Surrogate-model predictions for materials that may not exist (not simulated directly)

According to an ML model of a dielectric-dependent hybrid + spin-orbit coupling, a β-AlGaO3/β-(Al0.375Ga0.625)2O3 heterostructure (substrate: β-Al0.25Ga1.75O3(010)) (remark: this method failed a lab check) has a hole barrier from the first layer into the second of 0.0 eV.
According to ML-DFT-r2SCAN, Na3In3Si2Sb12As4 (space group Pnma) (temperature: 300) has a mean lattice thermal conductivity with one isotope of each element at 300 K by the Boltzmann equation in r2SCAN of 0.7 W/(m K).
At the ML-r²SCAN+rVV10 with HSE06 band edges level, a BaZrN2(001)/cubic ZrO2(110) junction shows a valence offset (film less substrate) of 1.9 eV.
At the ML-DFT-HSE06 level, amorphous As-Ge-Se-S (24 at.% Ge, 20 at.% Se and 19 at.% S, balance As) (remark: a learned potential made the glass) shows an estimated gap without tail states of 1.9 eV.
At the ML-r²SCAN with HSE06's shift level, amorphous zirconium titanium lanthanum oxide (Zr0.63Ti0.24La0.13O1.935) (remark: a learned potential made the glass; this method failed a lab check) shows an estimated Tauc gap of 4.5 eV.
According to ML-r²SCAN+rVV10, the Ni(001)–ZnO(11−20) interface (remark: this method failed a lab check) has a work of separation of 2.0 J/m².
At the ML-r²SCAN+D3 level, amorphous S-Sb-As-Te (17 at.% Sb, 11 at.% As and 4 at.% Te, balance S) (remark: a learned potential made the glass) shows an estimated gap without tail states of 1.6 eV.
According to ML-DFT-r2SCAN, YTh3Ti3N8 (space group Cm) has an estimated band gap of 0.0 eV.